Calculated results with some random noise added

Calculations on the arsenic-aluminum pair (As_Ge–Al_Ge) in tetragonal germanium dioxide with approximate hybrid DFT (HSE06) (remark: at or just beyond a band edge in HSE06) yield an ε(0/2-) − E_v of 4.07 eV.

With approximate hybrid DFT (HSE06), we obtain for the indium-copper pair (In_Ga–Cu_Ga) in gallium arsenide an ε(-/2-) − E_v of 0.22 eV.